Surrogate-model predictions

estimated DFT-HSE06 predicts that W on Ga's site next to Y on Ga's site in beta-Ga2O3 in C2/m has a binding energy (positive if they attract) (Fermi level at mid-gap) of 0.03 eV.

ML-estimated DFT-r2SCAN gives tantalum hopping between interstitial positions in garnet Y3Al5O12 (2+ charge state) a migration barrier of 1.41 eV.

estimated DFT-HSE06 gives the complex formed by manganese incorporated on the tungsten sublattice and the tungsten self-interstitial in tungstenite (WS2) in P63/mmc (remark: shallow levels aren't counted) a transition level above valence band (+1/0) of 1.21 eV.

surrogate DFT-HSE06 gives the complex formed by a hafnium vacancy and the beryllium interstitial in monoclinic HfO2 in P21/c a binding energy (positive if they attract) (Fermi level at the host's own trapped hole's level) of 1.01 eV.

ML-DFT-r2SCAN predicts that diffusion of the Lu_In-V_In complex in zinc-blende InP (3- charge state) has a migration barrier of 1.71 eV.

ML-predicted DFT-HSE06 predicts that the complex formed by yttrium incorporated on the indium sublattice and the nitrogen interstitial in CuAu-I ordered In0.5Ga0.5As (long-range-ordered alloy) has a binding energy (positive if they attract) (Y_In(0) + N_i(0) → Y_In–N_i(0)) of 0.38 eV.

ML-DFT-HSE06 predicts that the complex formed by sulfur incorporated on the carbon sublattice and the potassium interstitial in 3C-SiC in F-43m (remark: shallow levels aren't counted) has a transition level above valence band (+3/+1) of 1.93 eV.

ML-predicted DFT-HSE06 gives the complex formed by a silicon vacancy and the fluorine interstitial in α-quartz SiO2 in P3221 (remark: shallow levels aren't counted) a transition level above valence band (0/-1) of 2.59 eV.